Estimates for ideal, clean interfaces

* P42/mnm IrO2(110)/F-43m CuCl(110) interface: surrogate r2SCAN+rVV10 (remark: this method failed a lab check: work of separation) ideal work of separation (W_sep) 1.15 J m⁻²
* Ti(0001) coating on PtCoO2(01−12) (delafossite type): surrogate r2SCAN+rVV10 (remark: this method has passed no lab check, and failed one on pairs that react) separation work 5.17 J m⁻²
* Y(0001) coating on Y2SiO5(001) (X2 oxyorthosilicate type): surrogate r2SCAN+rVV10 (remark: this method failed a lab check: a work of adhesion's change between two substrates) separation work 1.52 J m⁻²
* Fm-3m ScSe(100)/Pm-3n Nb3Pt(100) interface: surrogate r2SCAN+rVV10 ideal work of separation (W_sep) 2.17 J m⁻²
* P-62m TaN(10-10) on Cmcm ScGe(010): surrogate r2SCAN+rVV10 ideal work of separation (W_sep) 3.24 J m⁻²
* I4/mmm TiH2(101)/R-3m MgB9N(01-15) interface: surrogate r2SCAN+rVV10 (remark: this method failed a lab check: work of separation) ideal work of separation (W_sep) 2.49 J m⁻²
* Pt(111) coating on Mo2B(101) (CuAl2 type): surrogate r2SCAN+rVV10 (remark: this method has passed no lab check, and failed one on pairs that react) separation work 4.94 J m⁻²
* Pm-3n V3Si(100)/Fm-3m CaSe(100) interface: surrogate r2SCAN+rVV10 (remark: this method failed a lab check: work of separation) ideal work of separation (W_sep) 1.05 J m⁻²
* P63/mmc Mg(0001)/P4/mmm TaRu(101) interface: surrogate r2SCAN+rVV10 ideal work of separation (W_sep) 2.63 J m⁻²
* Fm-3m TbTe(100)/Pm-3m HfIr3(100) interface: surrogate r2SCAN+rVV10 ideal work of separation (W_sep) 3.04 J m⁻²
* W(110) coating on YOF(0001) (rhombohedral oxyfluoride type): surrogate r2SCAN+rVV10 (remark: this method failed a lab check: a work of adhesion's change between two substrates) separation work 0.64 J m⁻²
* R-3m BaSiF6(11-20)/P3121 Te(10-10) interface: surrogate r2SCAN+rVV10 ideal work of separation (W_sep) 0.19 J m⁻²
* P42/mnm TaO2(100)/P63/mmc Zr2InN(0001) interface: surrogate r2SCAN+rVV10 ideal work of separation (W_sep) 2.95 J m⁻²
* P21/m Nb2Se3(10-1)/C2/m BaBiO3(010) interface: surrogate r2SCAN+rVV10 (remark: this method failed a lab check: work of separation) ideal work of separation (W_sep) 1.09 J m⁻²
* Pm-3m ScPt(110)/Pnma Ir2Si(100) interface: surrogate r2SCAN+rVV10 ideal work of separation (W_sep) 3.95 J m⁻²
* Hf(0001) coating on Al-ended Ti2AlN(0001) (211 MAX type): surrogate r2SCAN+rVV10 (remark: this method has passed no lab check, and failed one on pairs that react) separation work 3.61 J m⁻²